Surrogate-model predictions

A nearest-neighbor pair of an O atom at an interstitial site and interstitial F in bixbyite In2O3 (space group Ia-3) was studied in surrogate HSE06 (remark: shallow levels aren't counted), where its depth of the +1/0 level below the CBM equals 1.57 eV.
Within estimated r2SCAN, N migration by the interstitial mechanism in LaAlO3 (space group R-3c) (rhombohedral, charge +3) is found to have a hopping barrier for long-range diffusion of 1.4 eV.
The 1NN complex of the Fe_Al substitutional defect with a single Mg atom replacing Al in α-Al2O3 was studied in ML-estimated HSE06, where its Fermi-level-dependent binding energy at mid-gap equals 0.11 eV.
A complex of substitutional Hf on the Ge sublattice and Ta at a Ge site in quartz-type GeO2 was studied in ML-estimated HSE06 (remark: shallow levels aren't counted), where its energy of the +1/0 transition above the valence band top equals 4.96 eV.
Within estimated HSE06, a complex of gallium replacing an arsenic atom and zirconium at a gallium site in zinc-blende GaAs (remark: shallow levels aren't counted) is found to have a 0/-1 thermodynamic level (from VBM) of 0.42 eV.
A complex of Be on the Sn sublattice and Be substituting for Sn at nearest-neighbour separation in rutile SnO2 (space group P42/mnm) was studied in ML-predicted HSE06, where its E_B (neutral) equals 1.78 eV.
One Cu atom in place of a host Si atom paired with interstitial K at nearest-neighbour distance in α-quartz SiO2 was studied in ML-HSE06, where its binding energy with pair and constituents neutral equals 7.92 eV.
Within estimated HSE06, vacancy-assisted As on O sites (with V_O) carrying total charge +1 in HfSiO4 (zircon-type) is found to have a diffusion barrier of 2.78 eV.